Machine-learning estimates, not calculations

Crystal & Symmetry & Case & Method & Remark & Result \\
\hline
hafnon, HfSiO4 & - & substitutional Al on the Hf site and the In-on-Si substitution side by side & surrogate HSE06 & shallow levels aren't counted & ε(-1/-2) − E_V 1.58 eV \\
zinc-blende GaP & - & Br substituting for P paired with one H atom in an interstitial position at nearest-neighbour distance & surrogate HSE06 & shallow levels aren't counted & location of ε(0/-1) above the valence band edge 2.1 eV \\
C & Fd-3m & B substituting for C next to an extra, interstitial H atom & surrogate HSE06 & shallow levels aren't counted & -1/-2 thermodynamic level (from VBM) 5.05 eV \\
quartz (SiO$_2$) & #154 & vanadium interstitial neighboring Si-site Mg & ML-estimated HSE06 & shallow levels aren't counted & transition level ε(+/0) measured from the VBM 3.41 eV \\
B4 ZnO & - & Nb on Zn's site next to interstitial N & surrogate HSE06 & shallow levels aren't counted & ε(+3/+2) referenced to the valence band edge 0.08 eV \\
beta-Si3N4 & - & Ca occupying one Si site and Ge on the Si sublattice on neighbouring sites & estimated HSE06 & shallow levels aren't counted & (-2/-4) level measured from the valence band maximum 5.38 eV \\
m-HfO2 & - & Re at a site normally held by Hf next to the P-on-Hf substitution & ML-HSE06 & shallow levels aren't counted & +1/0 level, VBM-referenced 3.91 eV \\
4H-SiC & - & Cl_C-Zn_Si pair & ML-predicted HSE06 & shallow levels aren't counted & thermodynamic charge transition level (+1/0) from the valence band 2.46 eV \\
Hf0.5Zr0.5O2 in hafnia's polar orthorhombic form, with Hf and Zr in alternate (001) planes & - & Cu atom at an interstitial site beside Al on the Zr site & ML-estimated HSE06 & shallow levels aren't counted & 0/-2 thermodynamic level (from VBM) 5.08 eV \\
cubic BAs & - & Re_B-V_As pair & ML-predicted HSE06 & shallow levels aren't counted & transition level above valence band (0/-1) 1.36 eV \\
anatase TiO2 & I41/amd & substitutional C on the O sublattice next to Si substituting for Ti & ML-HSE06 & shallow levels aren't counted & thermodynamic +6/+4 level above the valence band 2.35 eV \\
wurtzite GaN & - & Ta in place of one Ga atom next to a Na atom at an interstitial site & ML-HSE06 & shallow levels aren't counted & transition level for +2/+1 relative to the VBM 2.42 eV \\
quartz-type GeO2 & - & Na on the Ge sublattice and Fe at a site normally held by Ge on neighbouring sites & surrogate HSE06 & shallow levels aren't counted & transition level above valence band (+1/0) 1.31 eV \\
sapphire (Al2O3) & - & Cl-on-O substitution and Ba on the Al sublattice on neighbouring sites & surrogate HSE06 & shallow levels aren't counted & +2/+1 level, VBM-referenced 0.85 eV \\
monoclinic ZrO2 & - & Mo at a site normally held by Zr paired with Ta occupying one Zr site at nearest-neighbour distance & ML-estimated HSE06 & shallow levels aren't counted & ε(0/-1) referenced to the valence band edge 4.69 eV \\
silicon & - & nearest-neighbour configuration of the Lu-on-Si substitution and Au occupying one Si site & ML-estimated HSE06 & shallow levels aren't counted & +1/0 charge-state transition energy above the VBM 0.17 eV \\
zinc-blende ZnTe & - & complex of substitutional germanium on the zinc sublattice and an yttrium atom occupying a zinc site & ML-estimated HSE06 & shallow levels aren't counted & +3/+1 charge-state transition energy above the VBM 0.53 eV \\
cuprite Cu2O & - & Ca_Cu-H_i pair & ML-predicted HSE06 & shallow levels aren't counted & position of the +1/0 level above the VBM 0.67 eV \\
α-SnO & - & sulfur replacing oxygen paired with an interstitial vanadium atom & ML-predicted HSE06 & shallow levels aren't counted & (3+/2+) charge transition level above the VBM 0.41 eV \\
ZrSiO4 & I41/amd & nearest-neighbour pair of substitutional Zn on the Si site and Y on the Si sublattice & estimated HSE06 & shallow levels aren't counted & transition level above valence band (+2/+1) 0.14 eV \\
c-indium oxide & - & vanadium interstitial next to Sn substituting for In & ML-estimated HSE06 & shallow levels aren't counted & E(4+/3+) - E$_{VBM}$ 1.71 eV \\
sinoite (Si2N2O) & - & S at a site normally held by O as a nearest neighbour of a single Y atom replacing Si & ML-HSE06 & shallow levels aren't counted & transition level for +2/+1 relative to the VBM 0.87 eV \\
fluorite CaF2 & - & O on F's site next to interstitial Cu & surrogate HSE06 & shallow levels aren't counted & (+2/+1) level measured from the valence band maximum 2.8 eV \\
zinc-blende CdTe & F-43m & As at a Te site beside Ag on the Cd site & estimated HSE06 & shallow levels aren't counted & (-1/-2) level measured from the valence band maximum 0.69 eV \\